# A fitted model's guesses for materials that may not exist (not first-principles results)

Q: What does ML-r2SCAN+rVV10 give for CuHg3AlO5 (Pc)?
A: The bulk modulus is 63 GPa.

Q: What does ML-r2SCAN+rVV10 give for the (110) surface of Mn3Hf3N (Fd-3m)?
A: The surface energy is 2.42 J/m2.